Estimates, from a fitted model

For each compound: ML-estimated band gap [eV]; ML-estimated formation enthalpy [eV/atom]; ML-estimated volume per atom [Å³]; ML-estimated Hill shear modulus [GPa]; ML-estimated Debye temperature [kelvins]
I1 K4 O12 Se2 Ta1 = 3.98 -1.67 16.7 18 264
Ca2.9Sr0.1Sb2 = 1.31 -1.14 31 22 241
La2FeO2F5 = 3.18 -3.61 13.5 42 358
Ca1 N2 O11 V2 = 2.75 -1.58 13.2 21 382
GaAs0.98N0.02 = 1.27 -0.40 22 47 343
BrSeCF3 = 3.70 -1.03 19.6 4.8 148
Se4 Tb1 Tl1 = 1.22 -0.99 27 19 179
Tl4Pb0.9Cd0.1I6 (Pbam) = 2.36 -0.64 39 7.6 100
Rb1.6Na0.4O = 2.61 -1.23 23 11 200
Nd2C2O7 = 5.92 -2.78 12.3 43 412
As2 O8 Rb1 V1 = 2.48 -1.81 15.0 25 329
Cs2 S10 Sb2 W3 = 1.79 -0.74 27 12 167
Ba0.93La0.001SnO3.069 = 3.16 -2.57 13.9 100 525
Na3S3WClO = 3.38 -1.46 23 11 210
Sr0.98Eu0.02Be2As2 = 1.19 -0.73 19.1 47 379
Nd3 O7 P1 = 5.45 -3.57 13.8 58 414
Ga4 O8 Sr1 Zn1 = 4.41 -2.36 13.6 38 385
Tl2Se0.01Te0.99I6 = 1.44 -0.35 40 7.3 105
Al2 Mg3 Se6 = 3.43 -1.29 24 21 256
Ba1.8Mg0.2SmInTe5 = 1.32 -1.43 35 17 171
As1 O4 Ru1 = 1.24 -1.23 11.6 53 432
Sr3AlAs1.98Sb1.02 = 1.09 -1.13 30 26 247
HgSe0.03S0.97 = 1.33 -0.26 24 14 148
B3 Eu1 Mg2 Na8 O12 = 3.02 -2.50 11.9 35 462